Within ML-r2SCAN+rVV10, the (10-11) surface of NbPt2 [P6/mmm] is found to have an E_vac − EF of 4.95 eV.

the Ba₂OTe(001) (P4/nmm)/HfZrO₄(001) (P2₁) [ferroelectric hafnia (100)] heterojunction was studied in ML-r2SCAN+rVV10 with HSE06 band edges, where its valence band lineup (film measured from the substrate) equals 3.01 eV.

the hafnium telluride Hf₄Te [Cmmm, #65] was studied in ML-r²SCAN, where its Drude plasma frequency equals 3.16 eV.

Baᵢ diffusion in barium strontium telluride BaSrTe₂ [R3̄m, #166] (ion charge: 2, path: the easiest) was studied in ML-r2SCAN+rVV10 on a learned potential's paths, where its E_mig equals 0.79 eV.

Within ML-HSE, the potassium indium bromide KInBr₄ [P2₁/c, #14] is found to have a formation energy per atom of -1.28 eV per atom.

Within ML-r2SCAN with HSE06's shift, amorphous Zr₀.₅₃Hf₀.₂₈Al₀.₁₆Sr₀.₀₃O₁.₁₁N₀.₅₂ (remark: a learned potential made the glass; this method failed a lab check) is found to have an estimated optical gap E_opt from Tauc extrapolation of 3.50 eV.

Within ML-HSE06 with spin–orbit coupling, the AlP/ZnS₁₋ₓTeₓ (x = 0.1875) interface, (001) orientation, at the in-plane lattice constant of ZnSe (remark: this method failed a lab check) is found to have a conduction band lineup (second layer measured from the first layer) of 0.35 eV.

Within ML-r²SCAN, amorphous Si84Ta10Ti6 oxide (remark: a learned potential made the glass) is found to have a ΔEf of -2.94 eV per atom.